Estimates from a network trained on simulations for possibly hypothetical materials (not calculations):

crystal	symmetry	theory	remark	result
orthorhombic SnHfLu2S6	#43	ML-r2SCAN+rVV10	-	estimated electronic band gap 1.19 eV
trigonal PdMgTeO6	#149	ML-DFT (r2SCAN)	-	electronic part of the relative permittivity at the r²SCAN level 5.13
Pb0.5Ca0.5HfO3/Pb0.5Sr0.5HfO3 heterojunction on KNb0.75Sb0.25O3(001)	-	an ML model of a dielectric-dependent hybrid + SOC	this method failed a lab check	ΔEv (Ca0.5Pb0.5HfO3 relative to Sr0.5Pb0.5HfO3) 0.27 eV
In0.9375Ga0.0625As0.6875P0.3125/Ga0.5625Al0.4375Sb heterojunction on InAs(001)	-	ML-HSE06 + SOC	this method failed a lab check	ΔEv (In0.9375Ga0.0625As0.6875P0.3125 relative to Al0.4375Ga0.5625Sb) -0.49 eV
YSe on GaN(000-1)	-	ML-DFT (r2SCAN)	-	interfacial energy 0.56 J/m²
P63/mmc MoS2(0001) on Pmc21 AlGaN2(010) [wurtzite (10-10)]	-	ML-r2SCAN+rVV10	this method failed a lab check	work of separation 0.43 J/m²
Al0.9375Ga0.0625As0.375Sb0.625/In0.5625Al0.1875Ga0.25As heterojunction on InP(001)	-	ML-HSE06 + SOC	this method failed a lab check	ΔEv (Al0.9375Ga0.0625As0.375Sb0.625 relative to In0.5625Al0.1875Ga0.25As) 0.26 eV
crystalline AlCo/a-ZrO2 interface, interfacial oxygen 7 nm⁻²	-	ML-DFT (r2SCAN)	a learned potential made the glass	unrelaxed W_sep 3.45 J/m²